Predictions of a model fitted to DFT for known or invented materials (not calculations)

Formula  Symmetry  System  Theory  Remark  Result
Cd(0001) on AlN(10−10) (wurtzite structure)  -  -  ML-r2SCAN+rVV10  this method failed a lab check  work of separation 1.19 J/m²
MgGe(BO3)2  R-3  -  ML-DFT (r2SCAN)  -  static dielectric constant 8.2
(CO2)2(SO3)  C2  -  ML-r2SCAN+rVV10  -  mean electron effective mass 5.8 m_e
BL TeBr2  -  -  ML-r2SCAN+rVV10  this method failed a lab check  work of separation 0.215 J/m²
crystalline Ag3Ni electrode on a-HfSiO4, with 7 interfacial O atoms per nm²  -  -  ML-DFT (r2SCAN)  a learned potential made the glass  unrelaxed work of separation 1.88 J/m²
AgTa0.75Sb0.25O3/KNb0.25Sb0.75O3 on LaInO3(001)  -  -  an ML model of a dielectric-dependent hybrid with spin–orbit coupling  this method failed a lab check  hole barrier from the first layer into the second 0.47 eV
ZnBe4(ZrN2)5  P42/mmc  -  ML-r2SCANh  -  formation energy -1.40 eV/atom
CuFe2GaTe4  I-42m  Al_Fe  ML-r2SCAN+rVV10 with HSE06 band edges  further charges may be stable  transition level above valence band (0/-1) 1.19 eV
Ag2H26PtC23N10  P-3m1  -  ML-r2SCAN+rVV10  without LO-TO splitting  highest zone-center phonon frequency 3444 cm-1
Ca3InSbTe3  Pm-3m  -  ML-r2SCAN+rVV10  -  estimated band gap 0.00 eV
AgCu2PSe4  I-42m  O on Se's site, in the growth that favours it most  ML-r2SCAN with HSE06 band edges  further charges may be stable  formation energy with Fermi level in mid gap 0.96 eV
largely disordered AuW on amorphous Al2O3  -  -  ML-DFT (r2SCAN)  a learned potential made the glass  unrelaxed work of separation 1.80 J/m²